Rough figures, taken from calculations and perturbed at random

Task: estimate the approximate HSE06 hybrid DFT result for the C-Au pair (C_Si–Au_Si) in Si.
Answer: binding energy (positive if they attract) (between neutral defects) 1.15 eV

Q: What does approximate HSE06 hybrid DFT give for the W-N pair (W_Hf–N_O) in monoclinic ordered Hf0.5Zr0.5O2 (Pc, monoclinic) (ordered mixed crystal) (remark: a level of N_O–W_Hf may be missing)?
A: The binding energy (positive if they attract) (N_O(-1) + W_Hf(0) → N_O–W_Hf(-1)) is 0.36 eV.

Q: What does approximate HSE06 hybrid DFT give for the H-Zr pair (H_i–Zr_Hf) in m-HfO2?
A: The binding energy (positive if they attract) (between neutral defects) is 0.7 eV.

Q: What does approximate HSE06 hybrid DFT give for the Ga-Ca pair (Ga_Al–Ca_Al) in AlN?
A: The binding energy (positive if they attract) (between neutral defects) is -0.27 eV.